MgO<sub>8</sub>PtS<sub>2</sub> (No. 14)
functional: ML-r2SCAN
predicted band-gap energy: 2.31 eV

HgIrLa<sub>4</sub> (No. 216)
functional: ML-r2SCAN
enthalpy of formation: -0.58 eV/atom

AcInO3 (Pnma), interstitial Fe
functional: an ML model of the study of a defect (r2SCAN, against HSE06's band edges)
remark: further charges may be stable
ΔE<sub>f</sub> of the defect at midgap under optimal growth conditions for its formation: 2.18 eV

S<sub>72</sub>As<sub>18</sub>Si<sub>10</sub> glass
functional: ML-HSE06
remark: a learned potential made the glass
predicted bandgap energy with band tails omitted: 3.07 eV

GaLuPd<sub>2</sub>(100) surface (No. 225)
functional: ML-r2SCAN
WF: 4.23 eV

B<sub>29</sub>Fe<sub>2</sub>Mg<sub>7</sub>Nb<sub>8</sub> (No. 148)
functional: ML-r2SCAN
shear modulus μ: 181 GPa

ZrP2O7 (P21), (100) surface
functional: ML-r2SCAN
surface energy γ: 0.82 J m⁻²

hexagonal CaAgAs(10-10) covered by cubic Rh(111)
functional: ML-r2SCAN+rVV10
remark: this method failed a lab check
ideal work of separation: 2.89 J m⁻²